{"formula": "LiInF4", "sg": "P21/c", "xc": "ML-r2SCAN+U", "remark": "without LO-TO splitting", "highest-frequency Γ mode without LO–TO splitting [cm^-1]": 577}
{"formula": "C14H12MnNO3", "sg": "P-1", "xc": "ML-DFT (r2SCAN)", "remark": "without LO-TO splitting", "highest-frequency Γ mode without LO–TO splitting [cm^-1]": 3163}
{"formula": "Ba₅CaTe₆", "sg": "C2/m", "xc": "ML-r2SCAN+rVV10", "remark": "without LO-TO splitting", "highest-frequency Γ mode without LO–TO splitting [cm^-1]": 141}
{"formula": "Rb₂U₃O₈(CO₃)₂", "sg": "I-4", "xc": "ML-DFT (r2SCAN)", "remark": "without LO-TO splitting", "highest-frequency Γ mode without LO–TO splitting [cm^-1]": 1575}